MnNb2Mo3W3 intermetallic in P4mm, #99 was studied in ML-r²SCAN, where its plasmonic FOM (−Re ε/Im ε) at 633 nm equals 0.07.
Within ML-r²SCAN, Nb5InPt4 intermetallic in P4/mmm, #123 is found to have a plasmonic FOM (−Re ε/Im ε) at 633 nm of 0.17.
Within ML-r²SCAN, Ca3Pd2Pt intermetallic in Cmmm, #65 is found to have a plasmonic FOM (−Re ε/Im ε) at 633 nm of 1.25.
Mg5Ag6In intermetallic in Immm, #71 was studied in ML-r²SCAN, where its plasmonic FOM (−Re ε/Im ε) at 633 nm equals 0.48.
SrMg2Pd9 intermetallic in R-3m, #166 was studied in ML-r²SCAN, where its plasmonic FOM (−Re ε/Im ε) at 633 nm equals 0.44.
Within ML-r²SCAN, V5W2Al in I4/mmm is found to have a plasmonic FOM (−Re ε/Im ε) at 633 nm of 0.10.
Y3Pd2Pt in Cmmm was studied in ML-r²SCAN, where its plasmonic FOM (−Re ε/Im ε) at 633 nm equals 0.50.
Zr6RuSi2 in P-62m was studied in ML-r²SCAN, where its plasmonic FOM (−Re ε/Im ε) at 633 nm equals 0.07.
Within ML-r²SCAN, Mg3Rh2Cu intermetallic in Cmmm, #65 is found to have a plasmonic FOM (−Re ε/Im ε) at 633 nm of 0.51.
LaNiCuZn2 intermetallic in Imm2, #44 was studied in ML-r²SCAN, where its plasmonic FOM (−Re ε/Im ε) at 633 nm equals 0.55.
Y3Ga9Sc2 in Immm was studied in ML-r²SCAN, where its plasmonic FOM (−Re ε/Im ε) at 633 nm equals 0.02.
Within ML-r²SCAN, CaNi9In2 intermetallic in R-3m, #166 is found to have a plasmonic FOM (−Re ε/Im ε) at 633 nm of 0.44.